Properties predicted by machine learning for real and hypothetical materials.

NaSbSe3 (R-3, no. 148) | ML-r2SCAN+rVV10 | m_h* 1.73 mₑ
SrCa2Pb4S7 (I4/mmm) | ML-HSE06 with spin-orbit coupling where it matters, averaged at 300 K, over all directions | average hole effective mass (HSE06) 0.232 mₑ
SrCa2SiO5 (Immm, no. 71) | ML-DFT (r2SCAN) | m_h* 1.94 mₑ
RbK3Fr4Br8 (R-3m, no. 166) | ML-r2SCAN+rVV10 | m_h* 3.6 mₑ
KMgH3 (Pnma, no. 62) | ML-DFT (r2SCAN) | m_h* 1.37 mₑ
Rb5NbO4F2 (P-62c, no. 190) | ML-r2SCAN+rVV10 | m_h* 11.3 mₑ
AgPtSbS3 (P212121) | ML-HSE06 with spin-orbit coupling where it matters, averaged at 300 K, over all directions | average hole effective mass (HSE06) 1.13 mₑ
RbSnICl2 (P21/m, no. 11) | ML-r2SCAN+rVV10 | m_h* 0.98 mₑ
SrThBr6 (Pmma) | ML-r2SCAN+rVV10 | m_h* 1.70 mₑ
C10H18Cu3Br4O16As4 (P-1, no. 2) | ML-r2SCAN+rVV10 | m_h* 10.4 mₑ
GaSeS (R-3m, no. 166) | ML-r2SCAN+rVV10 | m_h* 0.88 mₑ
F12H14O2S (I41cd) | ML-r2SCAN+rVV10 | m_h* 21.1 mₑ
BaMgSnTe3 (Pbcm, no. 57) | ML-r2SCAN+rVV10 | m_h* 0.73 mₑ
HfGe2O6 (Ia-3, no. 206) | ML-DFT (r2SCAN) | m_h* 5.4 mₑ
C2H8Br2Sb2 (Pbca, no. 61) | ML-r2SCAN+rVV10 | m_h* 1.46 mₑ
MgBe7Te7Se (P1, no. 1) | ML-r2SCAN+rVV10 | m_h* 0.55 mₑ